ML-r2SCAN meta-GGA gives intermetallic V3Ru9Rh4W2 (C2/m) an interband ε2 (1.5 eV) of 60.8. ML-r2SCAN meta-GGA gives ordered CaNi2Al0.5In1.5 (I-4m2) an interband ε2 (1.5 eV) of 16.6.